# Estimates from a network trained on simulations for materials that may not exist (not first-principles results)

According to ML-r2SCAN+U, Sn3Ca2ScO9 (P-3m1) has an E-modulus of 209 GPa. According to ML-r2SCAN, C2H3N (P21/c) (at 300 kelvin) has a % of heat-carrying phonon scattering from 4ph processes of 29. According to ML-r2SCAN+rVV10, Sr3OTe2 (Pnma) has a width of the widest forbidden frequency range between phonon bands of 77 cm-1. At the ML-r2SCAN+U level, Ca3Fe5S12 (C2/c) shows a predicted hydrostatic deformation potential of the lowest direct gap (dE/d ln V) of 0.9 eV.